Estimated by a model fitted to DFT

| Compound | Symmetry | System | Method | Remark | Result |
|---|---|---|---|---|---|
| bixbyite indium(III) oxide | Ia-3 | Re interstitial migration, triply positive | ML-r²SCAN | - | migration barrier 1.93 eV |
| sinoite (disilicon dinitride oxide) | - | Cl_N-Y_Si complex | surrogate HSE06 | shallow levels aren't counted | (+/2+) level relative to the valence band maximum 0.17 eV |
| β-gallium(III) oxide | C2/m | V_Ga-Coᵢ complex | ML-predicted HSE06 | - | Eb (EF = Ev + Eg/2, isolated defects minus complex) 3.95 eV |
| 4H-silicon carbide | P6₃mc | C-vacancy-assisted migration of C-site Ta, singly negative | ML-estimated HSE06 | - | migration barrier 4.66 eV |
| MgO | Fm-3m | Zr on Mg's site next to interstitial Be | ML-HSE06 | - | Eb ((Zr_Mg–Beᵢ)•••• from Zr_Mg•• + Beᵢ••, isolated defects minus complex) -1.66 eV |
| copper(I) oxide | Pn-3m | Ga_Cu-Coᵢ complex | estimated HSE06 | - | Eb (p-type limit, EF = Ev, isolated defects minus complex) -1.62 eV |
| hafnia | Pca2₁ | Ca_Hf-Kᵢ complex | surrogate HSE06 | - | Eb ((Ca_Hf–Kᵢ)′′′ from Ca_Hf′′ + Kᵢ′, isolated defects minus complex) 0.23 eV |
| cubic Y2O3 | Ia-3 | La on Y's site next to interstitial Li | ML-estimated HSE06 | - | Eb ((La_Y–Liᵢ)′ from La_Y× + Liᵢ′, isolated defects minus complex) 0.18 eV |
| rutile titania | - | N_O-S_O complex | ML-predicted HSE06 | - | Eb (Fermi level at the host's own trapped hole's level, isolated defects minus complex) -4.72 eV |
| indium(III) phosphide | - | C_In-F_P complex | ML-predicted HSE06 | shallow levels aren't counted | (−/0) level relative to the valence band maximum 1.32 eV |
| wurtzite beryllia | P6₃mc | N interstitial migration, singly positive | ML-predicted r²SCAN | - | migration barrier 2.35 eV |
| molybdenite (molybdenum disulphide) | P6₃/mmc | Ge_Mo-Zr_Mo complex | ML-predicted HSE06 | shallow levels aren't counted | (3−/2−) level relative to the valence band maximum 1.02 eV |